Properties predicted by machine learning for materials that may not exist:

[ML-r2SCAN+rVV10] ordered Mg₀.₅Cd₀.₅Se (P3m1): modulus of elasticity in shear = 15 GPa
[ML-r2SCAN+rVV10] melt-quenched amorphous Hf₀.₇₂Ta₀.₂₄Si₀.₀₄O₂.₁₂ (remark: a learned potential made the glass): density ρ = 8.8 g/cm3